| Crystal | Symmetry | Theory | Remark | Result |
|---|---|---|---|---|
| CeZr2N4 | Pnma | ML-hybrid DFT (HSE06) | - | predicted band gap 1.3 eV |
| amorphous Si52Ba25Na23 oxide | - | ML-r2SCAN with HSE06's shift | a learned potential made the glass; this method failed a lab check | predicted Tauc gap 5.7 eV |